Calculated results with some random noise added

Within approximate HSE06, Hf on Al's site next to O on N's site in wurtzite AlN in P63mc is found to have a (-2/-1) level relative to the valence band maximum of 5.45 eV.

Within approximate HSE06, a Cl substitutional on O complexed with a La substitutional on Al in alpha-alumina (remark: Cl_O–La_Al(-1) has rearranged away from the named sites; the host may rearrange around Cl_O–La_Al(-1)) is found to have a (-1/+1) level relative to the valence band maximum of 7.13 eV.